Predictions of a model fitted to DFT for known or invented materials

At the ML-r2SCAN, quasi-harmonic to first order level, NbNiFe (space group Pnma) shows an average linear CTE at room temperature (r2SCAN) of 8.8 ppm/K.
According to ML-r2SCAN, quasi-harmonic to first order, molybdenum mononitride (space group P-6m2) has an average linear CTE at room temperature (r2SCAN) of 7.9 ppm/K.
At the ML-r2SCAN, quasi-harmonic to first order level, titanium nitride (space group P-6m2) shows an average linear CTE at room temperature (r2SCAN) of 6.2 ppm/K.
At the ML-r2SCAN, quasi-harmonic to first order level, La2Zr9ScRu12 (space group P-42m) shows an average linear CTE at room temperature (r2SCAN) of 7.1 ppm/K.
At the ML-DFT-r2SCAN level, L21 Ru2MnGe shows an orientation-averaged linear expansion coefficient α(300 K) of 8.4 ppm/K.
According to ML-r2SCAN, quasi-harmonic to first order, iron diboride (space group P6/mmm) has an average linear CTE at room temperature (r2SCAN) of 7.5 ppm/K.
At the ML-r2SCAN, quasi-harmonic to first order level, Na2UN2O6 (space group P63/mcm) shows an average linear CTE at room temperature (r2SCAN) of 23.4 ppm/K.
According to ML-r2SCAN, quasi-harmonic to first order, Ti3Mn2O (space group P4132) has an average linear CTE at room temperature (r2SCAN) of 10.1 ppm/K.
At the ML-DFT-r2SCAN level, GaCrN2 (space group R-3m) shows an orientation-averaged linear expansion coefficient α(300 K) of 7.6 ppm/K.
According to ML-DFT-r2SCAN, Cs2Eu2CrH4Cl2O8 (space group P-1) has an orientation-averaged linear expansion coefficient α(300 K) of 18.9 ppm/K.
At the ML-r2SCAN, quasi-harmonic to first order level, Zr3PdZn8 (space group R3m) shows an average linear CTE at room temperature (r2SCAN) of 14.0 ppm/K.
According to ML-r2SCAN, quasi-harmonic to first order, GaCrSiO5 (space group Pnma) has an average linear CTE at room temperature (r2SCAN) of 3.8 ppm/K.
According to ML-r2SCAN, quasi-harmonic to first order, DyGdO3 (space group Pnma) has an average linear CTE at room temperature (r2SCAN) of 8.4 ppm/K.
At the ML-DFT-r2SCAN level, ScHfIn2 (space group P4/mmm) shows an orientation-averaged linear expansion coefficient α(300 K) of 10.9 ppm/K.
According to ML-r2SCAN, quasi-harmonic to first order, Ni4Ag5 (space group I4/mmm) has an average linear CTE at room temperature (r2SCAN) of 16.6 ppm/K.
According to ML-DFT-r2SCAN, Fe3Ge (space group Cmcm) has an orientation-averaged linear expansion coefficient α(300 K) of 14.4 ppm/K.